Machine-learning estimates, not calculations

1. P6/mmm AlB2(10-11) on P6/mmm SrPd5(10-10): ML-r2SCAN+rVV10 work of separation 3.61 J/m²
2. I4/mmm Gd2BiO2(101) on I4/mmm TiH2(112): ML-r2SCAN+rVV10 work of separation 1.41 J/m²
3. Os (101̄0)/TeO₂ (100): ML-r2SCAN+rVV10 (remark: this method failed a lab check: work of separation) work of separation 1.55 J/m²
4. Th (110)/PrScO₃ (001): ML-r2SCAN+rVV10 (remark: this method failed a lab check: work of separation) work of separation 1.73 J/m²
5. SrMg (111)/ThOTe (001): ML-r2SCAN+rVV10 (remark: this method failed a lab check: work of separation) work of separation 0.84 J/m²
6. YMg (100)/Zr₃Ge (100): ML-r2SCAN+rVV10 work of separation 2.71 J/m²
7. CoSi₂ (111)/Ca₂Si (001): ML-r2SCAN+rVV10 (remark: this method failed a lab check: work of separation) work of separation 1.82 J/m²
8. Ag₂ZnSnS₄ (001)/AlInP₂ (112) [zincblende (110)]: ML-r2SCAN+rVV10 work of separation 0.55 J/m²
9. HoTl (111)/RbLuS₂ (0001): ML-r2SCAN+rVV10 (remark: this method failed a lab check: work of separation) work of separation 0.34 J/m²
10. ZrSi (001)/Ti₃Ge (101): ML-r2SCAN+rVV10 work of separation 3.66 J/m²
11. Pnma YScO3(100) on Pnma GdScO3(100): ML-r2SCAN+rVV10 work of separation 3.26 J/m²
12. Cmcm CsCuO(100) on Pnma NdBO3(101): ML-r2SCAN+rVV10 work of separation 0.9 J/m²
13. CoSi₂ (110)/cubic CdSe (110): ML-r2SCAN+rVV10 (remark: this method failed a lab check: work of separation) work of separation 1.02 J/m²
14. CoSi₂ (110)/Ag₂O₃ (010): ML-r2SCAN+rVV10 (remark: this method failed a lab check: work of separation) work of separation 6.85 J/m²
15. PdHg (110)/Sn₂S₃ (001): ML-r2SCAN+rVV10 (remark: this method failed a lab check: work of separation) work of separation 0.76 J/m²
16. Fm-3m RbCl(110) on F-43m GaN(110): ML-r2SCAN+rVV10 work of separation 0.7 J/m²
17. Ca (111) coating on TiSi (001): ML-r2SCAN+rVV10 (remark: this method has passed no lab check, and failed one on pairs that react) work of separation 1.78 J/m²
18. ZrRu (111)/TaSi₂ (0001): ML-r2SCAN+rVV10 work of separation 4.92 J/m²
19. VIr₃ (100)/Ca₃Ti₂O₇ (100): ML-r2SCAN+rVV10 (remark: this method failed a lab check: work of separation) work of separation 2.36 J/m²
20. hexagonal C (0001)/ZrH₂ (101): ML-r2SCAN+rVV10 work of separation 0.45 J/m²
21. BeO (101̄0)/SrMoO₄ (001): ML-r2SCAN+rVV10 work of separation 0.68 J/m²
22. InTe (100)/SiC (100) [F4̄3m]: ML-r2SCAN+rVV10 (remark: this method failed a lab check: work of separation) work of separation 2.72 J/m²
23. Cmcm Hf3AlN(010) on Fm-3m Co2MnGe(110): ML-r2SCAN+rVV10 work of separation 4.17 J/m²
24. Pm-3m ThRh3(110) on Immm CsS(011): ML-r2SCAN+rVV10 (remark: this method failed a lab check: work of separation) work of separation 1.41 J/m²
25. LaBi (100)/Li (110): ML-r2SCAN+rVV10 work of separation 0.96 J/m²
26. Fd-3m YIr2(110) on R-3m RbNdS2(0001): ML-r2SCAN+rVV10 (remark: this method failed a lab check: work of separation) work of separation 0.47 J/m²
27. Lu (101̄1)/TaSe₃ (001): ML-r2SCAN+rVV10 work of separation 2.83 J/m²
28. Cmmm BiTi8O7(010) on Pm-3m TmTl(111): ML-r2SCAN+rVV10 work of separation 1.89 J/m²
29. SiO₂ (001) [I4̄2d]/Li₂CeP₂ (0001): ML-r2SCAN+rVV10 work of separation 1.81 J/m²
30. Pnma ThS2(100) on I4/mmm KrF2(112): ML-r2SCAN+rVV10 work of separation 1.84 J/m²
31. TiAl (101)/TiB₂ (101̄1): ML-r2SCAN+rVV10 work of separation 3.84 J/m²
32. P6/mmm TaB2(10-11) on P-3m1 MgI2(01-11): ML-r2SCAN+rVV10 (remark: this method failed a lab check: work of separation) work of separation 0.48 J/m²